Estimates from a network trained on simulations (not simulated directly).

Calculations on the 4H-SiC/amorphous TiₓZr₁₋ₓO₂ (x = 0.6) interface with ML-r²SCAN with hybrid band edges (remark: a learned potential made the glass; this method failed a lab check) yield a CBO (Ti₀.₆Zr₀.₄O₂ relative to 4H-SiC) of -0.26 eV. With ML-r²SCAN+rVV10, we obtain for amorphous Zr34Si26Hf23Ba17 oxynitride with 30% N (remark: a learned potential made the glass) a per-atom formation energy of -2.83 eV/atom. Calculations on amorphous Ge₂₁Si₅₀Se₂₉ with ML-r²SCAN+rVV10 (remark: a learned potential made the glass) yield a Young's modulus (Y) of 63 GPa. With ML-GGA-PBEsol, we obtain for the (114) surface of TiV2Os in Immm a work function of 4.01 eV. Calculations on the interface of GaAs₁₋ₓPₓ (x = 0.25) with AlₓGa₁₋ₓAs (x = 0.875), strained to GaAs (001) with ML-HSE06+SOC (remark: this method failed a lab check) yield a VBO (GaAs₀.₇₅P₀.₂₅ relative to Al₀.₈₇₅Ga₀.₁₂₅As) of 0.44 eV. With ML-HSE, we obtain for As replacing Ge (As_Ge) in Sr₃Ga₃SbGe₂O₁₄ in P321 (remark: further charges may be stable) a (0/1-) level relative to the valence band maximum of 4.14 eV. Calculations on ZrCoSn(0001) in P6̄2m with ML-r²SCAN yield a work function of 4.02 eV. With ML-r²SCAN+rVV10, we obtain for the 1T-TaSe₂/ML PtTe₂ contact an unrelaxed work of adhesion of 0.31 J m-2. Calculations on SnV₃S₆ in P6₃22 with ML-HSE yield a predicted band-gap energy of 0.00 eV. Calculations on Y2GeO2 in I4/mmm with ML-r²SCAN yield a ΔEf of -2.72 eV/atom. With ML-r²SCAN, we obtain for La3YO6 in Cmc21 (temperature: 300) a r2SCAN-BTE orientationally averaged lattice thermal conductivity at 300 K in the isotopically pure limit of 3.08 W/m·K. Calculations on V₄Ba(101̄0) in P3₁21 with ML-r²SCAN yield a work function of 2.43 eV. With ML-DD-RSH-CAM, we obtain for F replacing O (F_O) in La₆Cu₈Sn₈O₂₃ in P1̄ (remark: further charges may be stable) a (0/1-) level relative to the valence band maximum of 2.05 eV. Calculations on SrMgCrF₇ in P2₁/c (temperature: 300 K) with ML-r²SCAN+U yield a kL (no isotope scattering) of 1.52 W/m·K. Calculations on Nb₃Au(100) [Pm3̄n] on a ZnO(101̄0) [P6₃mc] substrate with ML-r²SCAN+rVV10 (remark: this method failed a lab check) yield a W_sep of 2.84 J m-2. Calculations on Na2In2B2TeO10 in P21/c with ML-r²SCAN (remark: without LO-TO splitting) yield an ω_max(Γ) of 1347 cm^-1.